# Approximate values from a learned model for real and hypothetical materials (not first-principles results)

BaDy2Y2Si3O13 (P63) by ML-r²SCAN → m*h,∥c 2.78 m0